{"formula": "Zn5CrSb", "sg": "P4/mmm, no. 123", "xc": "ML-DFT-r2SCAN", "plasma frequency [eV]": 4.9}
{"formula": "SnYb2ZnP4", "sg": "I-42m, no. 121", "xc": "ML-HSE06+D3", "predicted band gap [eV]": 0.4}
{"formula": "BaGeSO6", "sg": "P-6c2, no. 188", "case": "Ge_S + S_Ge antisite pair, charge: 0", "xc": "ML-DFT-r2SCAN", "energy to exchange two nearby atoms [eV]": 0.7}
{"formula": "GaMg5Rb3S8", "sg": "Ibam, no. 72", "case": "(100) surface plane, from the bulk band edges", "xc": "ML-r2SCAN+rVV10", "ionization potential [eV]": 5.5}
{"formula": "Ni6NbZr", "sg": "P-6m2, no. 187", "xc": "ML-DFT-r2SCAN", "plasma frequency [eV]": 3.1}
{"formula": "Ca5Cr2N7", "sg": "P-1", "xc": "ML-DFT-r2SCAN", "hole mass [m_e]": 7}
{"formula": "Al3CuP2Se2", "sg": "P-4m2, no. 115", "case": "(001) surface plane", "xc": "ML-DFT-r2SCAN", "ionization potential [eV]": 5.5}
{"formula": "Ba2Au3Sn", "sg": "Imm2", "xc": "ML-DFT-r2SCAN", "predicted band gap [eV]": 0.0}
{"formula": "(Te,Pm)Ox-inserted amorphous SiO2/HfO2 (inserted cations: 75% Te, 25% Pm)", "xc": "ML-DFT-r2SCAN", "remark": "a learned potential made the glass; this method failed a lab check; the HfO2 is largely crystalline", "threshold shift [V]": -0.71}
{"formula": "strontium", "sg": "Fm-3m, no. 225", "case": "Pt at infinite dilution", "xc": "ML-DFT-r2SCAN", "heat of solution from its element [eV]": -1.1}
{"formula": "La2O3F", "sg": "Ibam, no. 72", "xc": "ML-DFT-r2SCAN", "formation energy [eV per atom]": -3.5}
{"formula": "HfOs contact to CdSe(10-10)", "xc": "ML-r2SCAN with HSE06 band edges", "remark": "this method failed a lab check", "electron barrier [eV]": -0.2}
{"formula": "ZnLi2P4O12", "sg": "P1, no. 1", "xc": "ML-DFT-r2SCAN", "bulk modulus [GPa]": 57}
{"formula": "Mg2Ba2OF3", "sg": "R-3m, no. 166", "xc": "ML-DFT-r2SCAN", "predicted band gap [eV]": 0.0}
{"formula": "SnRhNiSc", "sg": "F-43m, no. 216", "xc": "ML-DFT-r2SCAN", "shear modulus [GPa]": 51}
{"formula": "ZrSi2(021) (Cmcm)/Ge(110) (Fd-3m) stack", "xc": "ML-r2SCAN+rVV10 with HSE06 band edges", "remark": "this method failed a lab check", "electron barrier [eV]": 0.5}